Estimates, from a fitted model

ML-estimated band gap [eV]
Pb₄Br₆O = 3.09
Ti₀.₉TlV₀.₁S₂ = 1.02
NaGdTe₄O₁₀ = 3.76
Mg₄SiS₆ = 4.30
Ga1.46Fe0.54O3 = 2.74
LiLaO₂ = 5.34
TaBa₂PO₆ = 3.88
Zn₀.₉₆Hg₀.₀₄Te = 2.00
BiLaS₃ = 0.97
SbNO = 2.59
Al₀.₇₇In₀.₂₃As₀.₁Sb₀.₉ = 1.39
AgScTe₂O₆ = 3.55
Cu₀.₁₈Ti₀.₀₃Zr₀.₉₇Se₂ = 0.57
Nd₀.₀₃La₁.₉₇Ga₀.₃₃SbS₅ = 1.86
Mn₂MgSiS₆ = 2.35
Cd₂SnSi₀.₈Ge₀.₂P₄ = 1.78
In5Ag0.97Bi0.03Te8 = 0.63
Ga2NiTe4 = 0.56
Cu₂GeSe₁.₃₁S₁.₆₉ = 1.36
Fe₃YB₄O₁₂ = 2.62
Cu₂PO₇As = 3.13
ZnH₂Cr₀.₂S₁.₈O₈ (P2₁/c) = 3.35
Zn₀.₉₅Cd₀.₀₅SiAs₂ = 1.85
WPbS₄ = 1.85
Ba2Bi0.8As1.2Se5 = 1.23
Se₂.₅GeCu₂S₀.₅ = 1.05
ErFe₀.₉₅Mn₀.₀₅O₃ = 2.00
Dy₂O₂.₉₄S₀.₀₆ = 4.90
AlTi₆La₄Na₃O₂₁ = 3.51
Sn₂YRbSe₆ = 1.69
NbCl₀.₅F₄.₅ (C2/m) = 4.69
CrSbS4 = 1.01